Within ML-DFT (r2SCAN), Ru6GaB2 (space group #71) is found to have a lightness in the CIE L*a*b* color space of 83.7.

ordered V2Sn0.5Si0.5C (space group #187) was studied in ML-DFT (r2SCAN), where its lightness in the CIE L*a*b* color space equals 75.4.

Within ML-DFT (r2SCAN), CoTi2S4 (space group #227) is found to have a lightness in the CIE L*a*b* color space of 62.1.

L12 NbRh3 was studied in ML-DFT (r2SCAN), where its lightness in the CIE L*a*b* color space equals 84.9.

Hf3Ir2 (space group I4/mmm) was studied in ML-DFT (r2SCAN), where its lightness in the CIE L*a*b* color space equals 75.6.

Within ML-DFT (r2SCAN), Ba3Rh4In4 (space group #217) is found to have a lightness in the CIE L*a*b* color space of 74.1.

Within ML-DFT (r2SCAN), V3Tc2RuPt6 (space group #143) is found to have a lightness in the CIE L*a*b* color space of 84.9.

Within ML-DFT (r2SCAN), MgPd6Pt (space group #123) is found to have a lightness in the CIE L*a*b* color space of 85.4.

Ca2SrSi3 (space group #123) was studied in ML-DFT (r2SCAN), where its lightness in the CIE L*a*b* color space equals 67.2.

Within ML-DFT (r2SCAN), La6Rh5Ga (space group #65) is found to have a lightness in the CIE L*a*b* color space of 77.1.

Within ML-DFT (r2SCAN), Y16PdRh3 (space group Fmm2) is found to have a lightness in the CIE L*a*b* color space of 77.1.

Within ML-r2SCAN+rVV10, BaMnNi2Bi2 (space group #10) is found to have a lightness in the CIE L*a*b* color space of 71.3.